crystal  space group  method  states at Fermi level [per eV per atom]
AuRh3Zn6Ti6  P-1  ML-r2SCAN  0.54